Properties predicted by machine learning.

[ML-DFT (r2SCAN)] ZnCrP2O7 (P-1), (111)-oriented surface: VBM depth below vacuum = 4.65 eV
[an ML model of a dielectric-dependent hybrid + SOC] LaScO3/PbTiO3 heterojunction on a (001) PrScO3 substrate (remark: this method failed a lab check): valence band discontinuity ΔE_v (positive if higher in LaScO3) = -1.14 eV
[an ML model of the study of adsorption in HSE06+D4 (starting from r2SCAN's structures)] Pd-Pt-Ag compound Pd6PtAg (Fm-3m), (111)-oriented surface: adsorption energy of oxygen from HSE06 with the D4 dispersion correction = 1.11 eV
[ML-r2SCAN+rVV10] amorphous Ga26S24Sb6Se44 (remark: a learned potential made the glass): Young's modulus of elasticity = 26.7 GPa
[ML-hybrid DFT (HSE06)] RbNa2BO3 (C2/c): predicted electronic band gap = 4.77 eV
[ML-DFT (r2SCAN)] Cd-Al compound CdAl (I4_1/a): bulk modulus = 63 GPa
[ML-DFT (r2SCAN)] Co-Ni compound Co3Ni (Pm-3m), (211)-oriented surface: surface formation energy = 2.64 J m-2
[ML-DFT (r2SCAN)] Nb-Zn compound Nb8Zn (I4/mmm), (116)-oriented surface: vacuum work function = 3.92 eV
[ML-DFT (r2SCAN)] Sr2LiCuMo3N8 (P21): ε_elec from r2SCAN = 7.08
[ML-r2SCAN+rVV10 with HSE06 band edges] LaGa2 (10-11) (P6/mmm)/Ga2Se3 (010) (Cc) interface (remark: this method failed a lab check): Schottky barrier Φ_n = 0.66 eV
[ML-DFT (r2SCAN)] Ni5GeMoRuRh7 (Fmmm): formation energy per atom = -0.09 eV per atom
[ML-r2SCAN+rVV10 with HSE06 band edges] B6O (01-12) (R-3m)/RuP2 (101) (Pnnm) interface: valence band discontinuity ΔE_v (positive if higher in B6O) = -0.79 eV
[ML-r2SCAN+rVV10] bismuth tin sulfide (Bi4SnS7) (Cm): predicted electronic band gap = 0.73 eV
[ML-HSE06 + SOC] GaAs/In0.1875Al0.8125As0.5625P0.4375 on GaAs(001) (remark: this method failed a lab check): conduction band discontinuity ΔE_c (positive if higher in In0.1875Al0.8125As0.5625P0.4375) = 0.06 eV
[ML-r2SCAN+rVV10] barium gold indium telluride (Ba2AuInTe5) (Cmc2_1): predicted electronic band gap = 0.06 eV
[ML-DFT (r2SCAN)] MnAsP (Pmn2_1), (010)-oriented surface: vacuum work function = 4.96 eV
[ML-DFT (r2SCAN)] ZnIn2Cu12Pt4Se3 (P-3m1), (01-11)-oriented surface: vacuum work function = 4.61 eV
[an ML model of a dielectric-dependent hybrid + SOC] β-Al0.25In0.25Ga1.5O3/β-Al1.5Ga0.5O3 on β-Ga2O3(010) (remark: this method failed a lab check): conduction band discontinuity ΔE_c (positive if higher in β-Al1.5Ga0.5O3) = 1.47 eV
[ML-DFT (r2SCAN)] TmMoO4I (P-1): m_e* = 1.90 mₑ
[an ML model of a dielectric-dependent hybrid + SOC] La0.5Bi0.5Al0.75Sc0.25O3/SrTiO3 heterojunction on a (001) NaSbO3 substrate (remark: this method failed a lab check): valence band discontinuity ΔE_v (positive if higher in La0.5Bi0.5Al0.75Sc0.25O3) = 0.25 eV
[ML-DFT (r2SCAN)] AgLiCdSiS4 (I-4) (remark: without LO-TO splitting): maximum zone-center phonon frequency (no LO-TO splitting) = 506 cm⁻¹
[ML-DFT (r2SCAN)] Ni-Cu-Ga compound Ni4CuGa3 (Im-3m): formation energy per atom = -0.31 eV per atom
[ML-r2SCAN+rVV10 with HSE06 band edges] Mg (0001) (P6_3/mmc)/PbTiO3 (110) (Pm-3m) interface (remark: this method failed a lab check): Schottky barrier Φ_n = 0.15 eV
[ML-r2SCAN+rVV10 with HSE06 band edges] W(110) on Bi2O3(010) (bismite structure): Schottky barrier Φ_n = 1.04 eV